Crystal; Symmetry; Theory; Remark; Highest Γ-point phonon frequency [cm⁻¹]
Sn3MgPt2O9; No. 8; ML-r2SCAN meta-GGA; without LO-TO splitting; 709
MnPTe3; No. 12; ML-r²SCAN+rVV10; without LO-TO splitting; 410